Approximate values from a learned model for real and hypothetical materials:

| Crystal | Space group | System | Theory | Remark | Result |
|---|---|---|---|---|---|
| titanium nitride (001) on a scheelite-type hafnium germanate (001) substrate | - | - | ML-r2SCAN+rVV10 with HSE06 band edges | - | electron barrier 1.32 eV |
| titanium nitride (100) (Fm-3m) deposited on NaScO2 (0001) (R-3m) | - | - | ML-r2SCAN+rVV10 | this method failed a lab check | work of separation 0.43 J/m² |
| Cd5TeS4 | No. 119 | point defect Li_Cd, Δμ at the growth limit of lowest defect ΔH_f | ML-r2SCAN+rVV10 with HSE06 band edges | further charges may be stable | formation energy with Fermi level in mid gap 0.31 eV |
| Zn6BN7(211) | No. 227 | - | ML-DFT (r2SCAN) | - | ionization potential 4.56 eV |